Properties predicted by machine learning for possibly hypothetical materials

Mo4N2H (R3m) by ML-r²SCAN → E_form -0.4 eV atom⁻¹
rhombohedral Ac3GaO6 (10-11) (No. 148) by ML-r²SCAN → surface energy γ 0.8 J/m2
orthorhombic CdCuP (No. 62), Cu and Cd on each other's sites, charge: 0 by ML-r²SCAN → energy cost of swapping two nearby atoms 0.8 eV
orthorhombic BeSnAsP (No. 24), Sb_{P} center, Δμ at the growth limit of lowest defect ΔH_f by ML-r2SCAN with HSE06 band edges (remark: further charges may be stable) → formation energy for E_F in the middle of the band gap 0.4 eV
rhombohedral Zr4PtAgSb2 (11-20) (No. 166) by ML-r²SCAN → work function φ 3.9 eV
NiSi2(110)–ML ZrNCl interface by ML-r2SCAN+rVV10 with HSE06 band edges (remark: this method failed a lab check) → Schottky barrier height for electrons 0.3 eV
monolayer ZrNCl on TiN(100) by ML-r2SCAN+rVV10 → rigid work of separation 0.8 J/m2
rutile-type RuO2, neutral V_{Ru} center, Ru-rich by ML-r²SCAN → defect formation energy 4.2 eV
monoclinic SrB2S4 (No. 9) by ML-r²SCAN → predicted band gap E_g 3.1 eV
Pmn21 Cu3PSe4(010)/P63/mmc MoTe2(0001) interface by ML-r2SCAN+rVV10 (remark: this method failed a lab check) → separation work 0.3 J/m2
non-crystalline Hf21.5Al7.6Ti5.5O65.4 by ML-r2SCAN+rVV10 (remark: a learned potential made the glass) → ρ 7.6 g/cm^3
hexagonal La (No. 194), dilute Ga solute by ML-r²SCAN → solution energy relative to the elemental solute -0.9 eV
TaNi2Ga/CdTe(110) interface by ML-r²SCAN → interfacial energy 0.9 J/m2
triclinic Y4Ga8As2P9N (No. 2) by ML-HSE06 → predicted band gap E_g 1.0 eV
tetragonal La5Ga9Ag10Sb6 (1 1 2) (No. 115) by ML-LDA → work function φ 4.2 eV
orthorhombic Y3ThSb4 (2 0 1) (No. 65) by ML-r2SCAN+rVV10 → work function φ 3.7 eV